Estimates, from a fitted model

Columns: ML-estimated second-order elastic constant C12 [GPa]; ML-estimated bulk modulus [gigapascals]; ML-estimated heat of formation [eV per atom]
Al$_{2}$Ge$_{3}$Mg$_{3}$O$_{12}$ (Ia$\bar{3}$d, no. 230) 110, 160, -2.75
Fe$_{15}$Gd$_{3}$Rh 80, 123, -0.10
ordered Cs$_{0.5}$Rb$_{0.5}$Cl 7.9, 17.1, -2.27
CdRh (Pm-3m) 130, 150, -0.16
F$_{3}$LiSr 42, 79, -3.83
Sr$_{0.4}$Cu$_{0.6}$PtF$_{6}$ (R$\bar{3}$, no. 148) 25, 29.3, -1.96
AgCuF$_{3}$ 57, 65, -1.57
Co$_{5}$Ni$_{8}$ 140, 188, -0.03
Zn$_{0.9977}$Au$_{0.0023}$ 38, 66, -0.08
CrMnCu 80, 114, 0.03
Fe$_{3}$Mg$_{2}$Nd$_{2}$ 36, 55, -0.04
Ni$_{0.8}$Ir$_{0.2}$ 180, 221, -0.01
BeF$_{5}$Ga 16, 25.3, -3.20
Ti$_{0.98}$As$_{0.02}$O$_{2}$ 170, 205, -3.24
LaNO$_{4}$ 53, 71, -1.84
CePtSb 90, 96, -1.22
Ag$_{2}$Ge$_{2}$O$_{12}$Sr$_{7}$ 61, 90, -2.50
Zr$_{0.0483}$Ga$_{0.3333}$Ir$_{0.435}$S$_{0.4833}$ 100, 151, -0.71
Nb$_{0.16}$Mo$_{0.84}$ 160, 245, -0.07
In2O 38, 45.0, -0.89
Ho$_{1.4}$Eu$_{0.6}$Ti$_{2}$O$_{7}$ 120, 201, -3.62
CsYb0.98Fe0.02Se2 17, 38.1, -1.83
Mn$_{0.95}$V$_{0.05}$Al$_{2}$O$_{4}$ 170, 197, -3.12
SrAsAuI2O10 32, 45.0, -1.01
PrFeSe2O 67, 69, -1.79
Hf$_{3}$S$_{10}$W$_{2}$ 36, 46.7, -1.30
fluorine (F) 3.6, 4.01, -0.22
Sm$_{0.2}$Nd$_{0.8}$Zn 41, 54, -0.38
CuEu 25, 30.7, -0.17
HoNi2Nb2C 120, 173, -0.48
Cl$_{5}$Cs$_{3}$Ge 8.0, 12.6, -1.84